ML estimates for materials that may not exist (not calculations).

crystal	space group	case	functional	remark	result
cubic Sr4PbAs4 (strontium lead arsenide)	P-43n, #218	300 K	ML-r2SCAN+rVV10	-	kL (no isotope scattering) 1.60 W/mK
monoclinic Fe1 Ga2 Mg2 O9 W1	P2_1/c, #14	-	ML-r2SCAN	-	elastic shear modulus 73 GPa
tetragonal CuBe2GaTe4 (copper beryllium gallium telluride)	I-42m, #121	Cu monovacancy	an ML model of the study of a defect (r2SCAN, against HSE06's band edges)	further charges may be stable	defect formation energy at mid-gap under the most favorable growth conditions -0.26 eV
rhombohedral Ag3 Au1 Ge4 Ti4	R3m, #160	(11-20) slab	ML-r2SCAN	-	work function Φ 4.49 eV
In0.5625Ga0.4375As0.8125P0.1875/MgS0.5Se0.5 on InP(001)	-	-	ML-HSE06 + SOC	this method failed a lab check	ΔEc (MgS0.5Se0.5 relative to In0.5625Ga0.4375As0.8125P0.1875) 1.06 eV
amorphous HfO2-SrO-La2O3 (molar ratio 45.3:44.2:10.5)	-	-	ML-r2SCAN+rVV10	a learned potential made the glass	E_form -3.55 eV atom⁻¹
ML SnS2 supported on Zn(0001)	-	-	ML-r2SCAN+rVV10 with HSE06 band edges	this method failed a lab check	n-type Schottky barrier 0.16 eV
tetragonal intermetallic LaPd4Ti2	I4/mmm, #139	-	ML-r2SCAN	-	predicted band-gap energy 0.00 eV